## amorphous SiO2/HfO2 gate stack with 75% Li–25% Ba oxide dipole layer
ML-r²SCAN results
remark: a learned potential made the glass; this method failed a lab check; the HfO2 is largely crystalline
ΔV_th: -1.066 V

## amorphous SiO2/HfO2 gate stack with 50% Ga–50% Gd oxide dipole layer
ML-r²SCAN results
remark: a learned potential made the glass; this method failed a lab check; the HfO2 is largely crystalline
ΔV_th: -0.207 V